Sc4V3F2 (C2/m, No. 12) by ML-DFT-r2SCAN → density 4.18 g/cm³
Hf4Ru5Al (P4/mmm, No. 123) by ML-DFT-r2SCAN → density 12.8 g/cm³